Source of all values: a machine-learned model estimating the named method's output, not calculations or measurements. Some random noise has been added.

For reference, the ML-estimated r2SCAN dopant segregation energy (positive if the dopant prefers the semiconductor interior to every interface site) for a single Ti interstitial at the junction of amorphous SiO1.22N0.52 and Si(001) (remark: an idealized interface; a learned potential made the glass) is -0.3 eV.
System: substitutional Bi sitting between the Cr3Ga (relaxed from COD 1524415) film and the Si(001) surface (remark: an idealized interface); functional: ML-estimated r2SCAN; interfacial segregation energy (energy at the preferred interface site, taking the semiconductor interior as zero): about -1.7 eV.
ML-estimated r2SCAN interface segregation energy (referenced to the dopant inside the semiconductor, negative if the best interface site attracts it) for the Au interstitial at the Si(001) face beneath a layer of BaGe6 (remark: an idealized interface): about -3.0 eV.
For reference, the ML-estimated r2SCAN interface segregation energy (referenced to the dopant inside the semiconductor, negative if the best interface site attracts it) for a single Ti interstitial where TaNi2Ga (relaxed from COD 1522471) meets Ge(001) (remark: an idealized interface) is -2.82 eV.
The ML-estimated r2SCAN segregation energy (dopant energy at the best interface site minus that inside the semiconductor) for substitutional As on the Si site at the junction of amorphous Zr0.9Al0.1O1.95 and Si(001) (remark: an idealized interface; a learned potential made the glass) is -0.9 eV.
For substitutional Sn at the interface that Ge(001) forms with HfSn (relaxed from COD 2310242) (remark: an idealized interface), the segregation energy at the ML-estimated r2SCAN level of theory is -0.23 eV.
The short answer is that the ML-estimated r2SCAN interfacial segregation energy (energy at the preferred interface site, taking the semiconductor interior as zero) for an interface between amorphous Hf0.6Mg0.4O1.6 and Si(001) containing the Ge_Si substitutional defect (remark: an idealized interface; a learned potential made the glass) is 0.4 eV.
Here the segregation energy (negative when the best interface site is more stable than a site inside the semiconductor) for Ge on a host lattice site at the interface between YB12 (relaxed from COD 2310102) and Si(110) (remark: an idealized interface) is given by ML-estimated r2SCAN as 0.2 eV.
Estimated best-site segregation energy (interface minus semiconductor interior) for the Ca5Ge3/Si(110) interface with Mg at a site normally held by Si (remark: an idealized interface) (ML-estimated r2SCAN): -2.7 eV.
With exchange and correlation described by ML-estimated r2SCAN, the segregation energy (negative when the best interface site is more stable than a site inside the semiconductor) for the Sc_i defect at the interface of MoIr on SiGe(001) (remark: an idealized interface) is -3.65 eV.
Using ML-estimated r2SCAN, we find that the interfacial dopant segregation energy for the CuTe/Si(001) interface with an extra Au atom between lattice sites (remark: an idealized interface) is -2.02 eV.
What does ML-estimated r2SCAN give for the interface segregation energy (referenced to the dopant inside the semiconductor, negative if the best interface site attracts it) of Sn on the Si sublattice placed at the TiNi-on-SiGe(110) interface (remark: an idealized interface)? -0.5 eV.
